Estimates for ideal, clean interfaces

Task: estimate the ML-predicted r2SCAN+rVV10 result for a MgPd(111) (Pm-3m)/NbB2(0001) (P6/mmm) stack.
Answer: work of separation W_sep 3.48 J m-2